ML-r2SCAN with hybrid band edges predicts that amorphous Zr0.6Mg0.4O1.6 on monolayer WS2 (remark: a learned potential made the glass; this method failed a lab check) has a conduction-edge offset (barrier for electrons) of 2.25 eV.
ML-DFT-r2SCAN gives orthorhombic Cr8Cu2Pd5 (Amm2) an estimated band gap of 0.00 eV.
ML-r2SCAN+rVV10 predicts that a (201)-oriented surface of monoclinic AlV2Ga2Se7 (Pm) has an ionisation energy of 5.15 eV.
ML-HSE06+SOC gives AlGaAs (6.25% Al)/In0.125Al0.3125Ga0.5625As grown on In0.25Ga0.75As(001) (remark: this method failed a lab check) a valence band offset Ev(Al0.0625Ga0.9375As) − Ev(In0.125Al0.3125Ga0.5625As) of 0.17 eV.